# Surrogate-model predictions for materials that may not exist

Formula, Symmetry, Method, Universal anisotropy index (5G_V/GR + KV/KR − 6)
rhombohedral PbTa₂O₁₁P₂, R3̄m, ML-r²SCAN, 0.6